Values estimated by a neural network for materials that may not exist (not simulated directly):

* Se₂SnSiN₄ in Pmn2₁: ML-r²SCAN (remark: without LO-TO splitting) highest optical phonon frequency at Γ 1218 cm^-1
* amorphous Se66Sr30Al4 oxide: ML-r²SCAN (remark: a learned potential made the glass) estimated band gap Eg including band-tail states 3.2 eV
* V₃CrAl₄ in Cmmm: ML-r²SCAN shear modulus 80 GPa
* HoRh₂Ge₂(101) surface in I4/mmm: ML-r²SCAN CO adsorption energy using the regularized-restored SCAN (r²SCAN) functional -2.0 eV